| formula | space group | case | method | remark | result |
|---|---|---|---|---|---|
| B1 Br1 O3 Sr2 | P321 | Te-on-Br substitution (Te<sub>Br</sub>) | ML-r2SCAN with HSE06 band edges | further charges may be stable | (-/0) charge transition level above the VBM 2.1 eV |
| Ag1 Al1 Cs2 Te12 V5 | Fddd | - | ML-r2SCAN+rVV10 | - | predicted VBM–CBM gap 0.0 eV |
| a-SiAlZrYO<sub>x</sub>N<sub>y</sub> (Si:Al:Zr:Y = 71:11:10:8, O:N = 62:38) | - | - | ML-r2SCAN+rVV10 | a learned potential made the glass | volumetric mass density 3.3 g/cc |
| Ca1 F1 Li1 O4 Tl2 | P-6c2 | temperature: 300 | ML-r²SCAN | - | average lattice thermal conductivity κ<sub>L</sub> at room temperature without isotope scattering (Boltzmann transport equation, r2SCAN) 2.2 W m⁻¹ K⁻¹ |
| Li4 O15 P1 Se1 Ta3 Tl2 | C2/c | - | ML-r2SCAN+rVV10 | - | ΔE<sub>f</sub> -2.3 eV/atom |
| AlPO<sub>4</sub>(10-10) (P3<sub>1</sub>21)/KLaTe<sub>2</sub>(10-14) (R-3m) | - | - | ML-r2SCAN+rVV10 | this method failed a lab check | separation work 0.5 J m-2 |
| I2 Mg4 Se3 | I-4m2 | - | ML-r2SCAN+rVV10 | - | predicted VBM–CBM gap 3.3 eV |
| Ba2HoCu2CoO7 | Pmc21 | - | ML-r²SCAN | - | ε(0) 18 |
| O4 Pb1 Sr3 | Pa-3 | - | ML-r²SCAN | - | predicted VBM–CBM gap 2.5 eV |
| junction between GaAs<sub>1−x</sub>P<sub>x</sub> (x = 0.1875) and GaP<sub>1−x</sub>Sb<sub>x</sub> (x = 0.625) on a (001) In<sub>0.25</sub>Ga<sub>0.75</sub>As substrate | - | - | ML-HSE06 + SOC | this method failed a lab check | CBM of GaP<sub>0.375</sub>Sb<sub>0.625</sub> relative to GaAs<sub>0.8125</sub>P<sub>0.1875</sub> 0.4 eV |
| Be1 Mg3 Se4 | C2/m | - | ML-HSE06 | - | predicted VBM–CBM gap 3.0 eV |
| Ti | P6<sub>3</sub>/mmc | dilute-limit Nb incorporation | ML-r²SCAN | - | solution energy E<sub>sol</sub> (elemental solute reference) 0.4 eV |
| Cd4 S2 Se1 Te1 | I-42m | Pr-on-Cd substitution (Pr<sub>Cd</sub>), defect formation energy minimized over growth conditions | ML-r2SCAN+rVV10 with HSE06 band edges | further charges may be stable | formation energy (E<sub>F</sub> = E<sub>g</sub>/2) 0.8 eV |
| Al0.3125Ga0.6875As/In0.5625Al0.375Ga0.0625As on InAs(001) | - | - | ML-HSE06 + SOC | this method failed a lab check | CBM of In<sub>0.5625</sub>Al<sub>0.375</sub>Ga<sub>0.0625</sub>As relative to Al<sub>0.3125</sub>Ga<sub>0.6875</sub>As 0.0 eV |
| Ba2 Cu1 In1 S4 | C222 | - | ML-r²SCAN | - | predicted VBM–CBM gap 1.5 eV |
| Hg1 Li2 O4 Si1 | Pc | - | ML-HSE06 | - | predicted VBM–CBM gap 3.4 eV |
| C15 Hf1 Mg1 O1 Y14 | P4/mmm | - | ML-r2SCAN+D4 | - | shear modulus μ 86 GPa |
| Bi5 Se3(010) slab | Fdd2 | - | ML-r²SCAN | - | surface energy γ 0.2 J m-2 |
| interface between Sc and AlGaN<sub>2</sub>(10-10) | - | - | ML-r²SCAN | - | areal energy density of the interface -3.9 J m-2 |
| GePdCl4F18 | Pmn21 | - | ML-r2SCAN+U and HSE06 | - | ε(0) 4.5 |
| Br3 Ca1 Ga7 I28 Mg4 | C2/m | - | ML-r2SCAN+rVV10 | - | effective mass of holes 3 m₀ |
| Ga2 O4 Sr1 | P4<sub>1</sub>22 | vacant O site (Va<sub>O</sub>) | ML-r2SCAN with HSE06 band edges | further charges may be stable | (0/+) charge transition level above the VBM 2.8 eV |
| Os(0001) coating on HfSiO<sub>4</sub>(100) | - | - | ML-r2SCAN+rVV10 | this method failed a lab check | ideal work of separation (W<sub>sep</sub>) 1.1 J m-2 |
| B1 Tl1 Y3 | Pm-3m | - | ML-r2SCAN, quasi-harmonic to first order | - | α<sub>V</sub>/3 at room temperature (r2SCAN) 9 ppm/K |
| As1 Ba3 La1 O6 Ra3 | Cmce | - | ML-r2SCAN+rVV10 | - | average lattice thermal conductivity κ<sub>L</sub> at room temperature without isotope scattering (Boltzmann transport equation, r2SCAN) 1.2 W m⁻¹ K⁻¹ |
| Ni2P on AlP(001) | - | - | ML-r²SCAN | - | areal energy density of the interface 1.0 J m-2 |
| B1 In1 Ta4(110) slab | P4/mcc | - | ML-r²SCAN | - | surface energy γ 2.4 J m-2 |
| InSbSe4 | P2/m | - | ML-r²SCAN | - | predicted VBM–CBM gap 0.0 eV |
| Cu1 O3 V1 | R-3 | Sn-on-vanadium substitution (Sn<sub>V</sub>), defect formation energy minimized over growth conditions | ML-r2SCAN with HSE06 band edges | further charges may be stable | formation energy (E<sub>F</sub> = E<sub>g</sub>/2) 1.5 eV |
| As2 O8 Ra2 Sr1(10-11) slab | R-3m | - | ML-PBEsol | - | ionization energy 4.8 eV |
| As3 In5 Li3 Se9 Sm3 | P2<sub>1</sub> | - | ML-r2SCAN+rVV10 | - | average lattice thermal conductivity κ<sub>L</sub> at room temperature without isotope scattering (Boltzmann transport equation, r2SCAN) 1.5 W m⁻¹ K⁻¹ |
| a-Sc<sub>0.44</sub>Zr<sub>0.38</sub>Al<sub>0.18</sub>O<sub>1.69</sub> | - | - | ML-r²SCAN | a learned potential made the glass | low-frequency dielectric constant 20 |